# Learned estimates of DFT results for real and hypothetical materials (not calculations)

HfCu3 [#139] by ML-r²SCAN+rVV10 => cohesive energy 4.9 eV/atom
Au2Te2Zn [C2/m] by ML-r2SCAN meta-GGA => cohesive energy 2.7 eV/atom
Ho3Cu2Ga3 [#63] by ML-r2SCAN meta-GGA => cohesive energy 4.2 eV/atom
NbFe4Hf2Al5 [#10] by ML-r2SCAN meta-GGA => cohesive energy 5.0 eV/atom
CuSi6Al [#12] by ML-r2SCAN meta-GGA => cohesive energy 4.4 eV/atom
BaYZn2 [#123] by ML-r2SCAN meta-GGA => cohesive energy 2.5 eV/atom
Ag2PtO3 [R3c] by ML-r2SCAN meta-GGA => cohesive energy 3.7 eV/atom
PNbHf2 [#187] by ML-r²SCAN+rVV10 => cohesive energy 6.7 eV/atom
GeSb2O3F2 [#157] by ML-r²SCAN+rVV10 => cohesive energy 4.2 eV/atom
BaSc3Cu2S2O14 [#174] by ML-r2SCAN meta-GGA => cohesive energy 5.4 eV/atom
LaTa2In5Pd2 [#71] by ML-r2SCAN meta-GGA => cohesive energy 4.4 eV/atom
Sr8AgO2 [C2/c] by ML-r²SCAN+rVV10 => cohesive energy 3.2 eV/atom
ScAl8B4Pd2Rh6 [#12] by ML-r2SCAN meta-GGA => cohesive energy 5.5 eV/atom
Mn3MoO6 [#206] by ML-r2SCAN meta-GGA => cohesive energy 5.3 eV/atom
Cu2InTe3 [#9] by ML-r²SCAN+rVV10 => cohesive energy 3.3 eV/atom
MgCdSn2AsP3 [#1] by ML-r²SCAN+rVV10 => cohesive energy 3.2 eV/atom
SrPdTeO6 [#163] by ML-r²SCAN+rVV10 => cohesive energy 4.5 eV/atom
Hf6ZrC2N6 [#119] by ML-r2SCAN meta-GGA => cohesive energy 7.6 eV/atom
KBiGeSe3 [#156] by ML-r²SCAN+rVV10 => cohesive energy 3.3 eV/atom
Ba2NiRhIn4 [#38] by ML-r2SCAN meta-GGA => cohesive energy 3.5 eV/atom
Sc4W12P21 [#189] by ML-r2SCAN meta-GGA => cohesive energy 5.6 eV/atom
Sr8Ta16O31 [Cm] by ML-r2SCAN meta-GGA => cohesive energy 7.0 eV/atom
Hf3RuZn2 [#123] by ML-r2SCAN meta-GGA => cohesive energy 5.2 eV/atom
La10O9N4 [Amm2] by ML-r2SCAN meta-GGA => cohesive energy 6.6 eV/atom
TiIrO4 [#7] by ML-r2SCAN meta-GGA => cohesive energy 6.0 eV/atom
Cd5P2I4 [P31m] by ML-r²SCAN+rVV10 => cohesive energy 2.2 eV/atom
TlCu2GaS4 [#121] by ML-r2SCAN meta-GGA => cohesive energy 3.5 eV/atom
MnCd2P2 [P-3m1] by ML-r2SCAN meta-GGA => cohesive energy 2.7 eV/atom
Ag5Sb10Te9N6 [#20] by ML-r²SCAN+rVV10 => cohesive energy 3.1 eV/atom
Y2ScMo8AuN6 [#5] by ML-r2SCAN meta-GGA => cohesive energy 5.9 eV/atom
SrPd2Zr [Pnma] by ML-r2SCAN meta-GGA => cohesive energy 4.6 eV/atom
CaCu4Pd2 [#166] by ML-r2SCAN meta-GGA => cohesive energy 3.9 eV/atom